Every entry in this file is a machine-learned estimate of what the listed functional would return, not a calculated or measured result. Some random noise has been added.

Entry for OsO₂ (110) (rutile type) coated with Au (001), with S at 2/3 monolayer coverage at the boundary (remark: this method has passed no lab check, and failed one on pairs that react): ML-r²SCAN+rVV10 work of separation (relaxed separated slabs minus the joined interface, per unit area, with the impurity on its preferred side) = 1.00 J m-2.
This section concerns In on Si's site next to interstitial Sc in zinc-blende SiGe (F-43m, an ordered alloy), whose Eb (isolated defects minus complex) for neutral defects in ML-HSE06 is 1.7 eV.
With exchange and correlation described by ML-HSE06, the pair binding energy (neutral defects, positive if bound) for the sodium-scandium pair (Naᵢ–Scᵢ) in wurtzite GaN (P6₃mc) is 1.6 eV.
The relaxed work of separation (impurity left on the energetically preferred surface) for a film of W (110) on Si-terminated CoSi (111) (FeSi type) with an amount of O equivalent to 0.36 ML at the interface (remark: not checked against measurements), according to ML-r2SCAN, is 2.2 J m-2.
For Bi on O's site next to interstitial Pt in anatase TiO2 (I41/amd), we find the ML-HSE06 binding energy Eb for neutral pair from neutral constituents (energy released on pairing) to be 2.91 eV.
With ML-HSE06, the pairing energy (neutral defects, energy cost of separating the pair) for Si on Ga's site next to interstitial vanadium in β-Ga2O3 (C2/m) is -0.01 eV.
Method: ML-HSE06; property: complex binding energy (isolated defects minus complex) for neutral pair from neutral constituents; structure: the Fe–Si complex (FeY–SiO) in C-type yttrium sesquioxide; value: 2.8 eV.
As for one Fe atom in an interstitial position in the interfacial region of HfGe (FeB type)/Si (110) (remark: an idealized interface), the interfacial segregation energy with ML-r2SCAN comes out at about -2.7 eV.
Applied to an overlayer of NiAl (110) on Al-terminated Ti₂AlC (0001) (211 MAX type) with 0.44 ML of N at the buried interface (remark: this method has passed no lab check, and failed one on pairs that react), ML-r²SCAN+rVV10 gives the relaxed work of separation (cost per unit area of detaching the film, with the impurity on the more favourable face) as 2.3 J m-2.
When the W (110)/Ta-terminated TaN (101̄2) (tungsten carbide structure) interface after the addition of 5.8e14 atoms/cm² of S (remark: not checked against measurements) is treated with ML-r2SCAN, the film-substrate work of separation (including relaxation, with the impurity remaining on the surface where it is more stable) is about 3.0 J m-2.
For the segregation energy per dopant atom for a single Pd interstitial placed at the Nb-on-Si (110) interface (remark: an idealized interface), the ML-r2SCAN value is -1.9 eV.
For a system consisting of TaSi₂ (112̄1) (C40 type) covered first with H at an areal density of 9.6 nm^-2 and then with CuZn (110) (remark: this method has passed no lab check, and failed one on pairs that react), the ML-r²SCAN+rVV10 relaxed work of separation is 1.69 J m-2.
Modelling an interface holding 1.4e15 F atoms per square centimetre between In (101) and MoC (101̄1) (tungsten carbide type) (remark: not checked against measurements) with ML-r2SCAN, one finds that the work of separation (relaxed separated slabs minus the joined interface, per unit area, with the impurity on its preferred side) is 0.98 J m-2.
In this work, the work of separation for In (101) on Nb-terminated Nb₂AlC (0001) (211 MAX type) with an amount of H equivalent to 0.62 ML trapped beneath the film (remark: not checked against measurements) at the ML-r2SCAN level is 1.4 J m-2.
